Estimated by a model fitted to DFT

Formula, Functional, Remark, Result
hexagonal YSi₂(101̄0) on cubic LaTe(100), estimated r2SCAN+rVV10, -, ideal work of separation (W_sep) 1.29 J/m^2
Pt(111)/LiGaO₂(010) (β-NaFeO2 type), estimated r2SCAN+rVV10, this method failed a lab check: a work of adhesion's change between two substrates, separation work 1.38 J/m^2